compound & space group & theory & enthalpy of formation [eV per atom] \\
\hline
Ti$_{2}$In$_{5}$Ni$_{12}$ & C2/m & ML-r2SCAN & -0.2 \\
VNO4 & P21 & ML-r²SCAN+rVV10 & -1.4 \\